Surrogate-model predictions

- MoN(11-20) on AlAs(110): ML-estimated r²SCAN+rVV10 (remark: this method failed a lab check: work of separation) interfacial work of separation 1.8 J/m²
- Ag(001)/MoN-terminated MoN(11−20): ML-estimated r²SCAN+rVV10 (remark: this method has passed no lab check, and failed one on pairs that react) interfacial work of separation 2.2 J/m²
- TiSe₂(0001) on CoSi₂(110): ML-estimated r²SCAN+rVV10 interfacial work of separation 1 J/m²
- P63/mmc V2AlC(0001) on Pca21 PtGeSe(010): ML-estimated r²SCAN+rVV10 (remark: this method failed a lab check: work of separation) interfacial work of separation 3.1 J/m²
- TaSe₃(001) on ZnSnF₆(01-12): ML-estimated r²SCAN+rVV10 (remark: this method failed a lab check: work of separation) interfacial work of separation 0.2 J/m²
- MoP(0001) on Gd₂BiO₂(001): ML-estimated r²SCAN+rVV10 interfacial work of separation 3.4 J/m²
- P-3m1 MgBr2(0001) on P212121 BeO2H2(001): ML-estimated r²SCAN+rVV10 interfacial work of separation 0.2 J/m²
- rhombohedral CuAlO₂(01-12) on BaH₂(001): ML-estimated r²SCAN+rVV10 interfacial work of separation 0.7 J/m²
- Fm-3m Pt(100) on I41md NbP(101): ML-estimated r²SCAN+rVV10 interfacial work of separation 4.7 J/m²
- SrNbO₃(010) on Ca₃WO₆(001): ML-estimated r²SCAN+rVV10 (remark: this method failed a lab check: work of separation) interfacial work of separation 2.9 J/m²
- Fd-3m NdMg2(111) on P63/mmc Lu(0001): ML-estimated r²SCAN+rVV10 interfacial work of separation 2.3 J/m²
- P6/mmm ZrB2(11-20) on P63/m Nb3S4(11-20): ML-estimated r²SCAN+rVV10 interfacial work of separation 2 J/m²
- Y₂C₃(110) on Ni₃Sn₄(001): ML-estimated r²SCAN+rVV10 interfacial work of separation 2 J/m²
- Y₂C(0001) on Cr₃C₂(101): ML-estimated r²SCAN+rVV10 interfacial work of separation 3.5 J/m²
- Ni₃Sn₄(001) on TiGe₂(111): ML-estimated r²SCAN+rVV10 interfacial work of separation 1.7 J/m²
- TiN(100) on WC(10-11): ML-estimated r²SCAN+rVV10 interfacial work of separation 2.8 J/m²
- NbAs(001) on ScPt(110): ML-estimated r²SCAN+rVV10 interfacial work of separation 3.3 J/m²
- Zr₂Ni(101) on CuRhO₂(01-12): ML-estimated r²SCAN+rVV10 (remark: this method failed a lab check: work of separation) interfacial work of separation 4 J/m²
- Cu₂GeTe₃(101) on TiB(101): ML-estimated r²SCAN+rVV10 interfacial work of separation 3.4 J/m²
- I41/amd TiO2(101) on Pnma Ca2SiO4(010): ML-estimated r²SCAN+rVV10 interfacial work of separation 1.3 J/m²
- Pd₃Sn(111) on LiH(100): ML-estimated r²SCAN+rVV10 (remark: this method failed a lab check: work of separation) interfacial work of separation 1 J/m²
- Y(0001)/diamond-type C(110): ML-estimated r²SCAN+rVV10 (remark: this method failed its lab check) interfacial work of separation 4.7 J/m²
- Im-3m Ta(110) on Fd-3m LaNi2(111): ML-estimated r²SCAN+rVV10 interfacial work of separation 2.9 J/m²
- P213 CoSi(110) on Fm-3m Rb2Te(110): ML-estimated r²SCAN+rVV10 (remark: this method failed a lab check: work of separation) interfacial work of separation 0.7 J/m²
- Pm-3n V3Si(110) on P-3m1 ZrSe2(0001): ML-estimated r²SCAN+rVV10 (remark: this method failed a lab check: work of separation) interfacial work of separation 2.3 J/m²
- LaH₂(111) on KLaTe₂(10-14): ML-estimated r²SCAN+rVV10 (remark: this method failed a lab check: work of separation) interfacial work of separation 0.8 J/m²
- Ba₄As₂O(001) on Bi₂GeTe₄(0001): ML-estimated r²SCAN+rVV10 interfacial work of separation 0.5 J/m²
- HoHg(110) on Ag₂BaSnS₄(001): ML-estimated r²SCAN+rVV10 (remark: this method failed a lab check: work of separation) interfacial work of separation 1.9 J/m²
- Cu₃Au(111)/Si₂N₂O(010): ML-estimated r²SCAN+rVV10 (remark: this method failed its lab check) interfacial work of separation 1.6 J/m²
- Ni₂Ge(100) on TaVO₅(100): ML-estimated r²SCAN+rVV10 (remark: this method failed a lab check: work of separation) interfacial work of separation 0.7 J/m²
- Pm-3m CuAu3(100) on Pnma ZrGe(110): ML-estimated r²SCAN+rVV10 interfacial work of separation 2.7 J/m²
- In(101) on TaC(100): ML-estimated r²SCAN+rVV10 interfacial work of separation 1.2 J/m²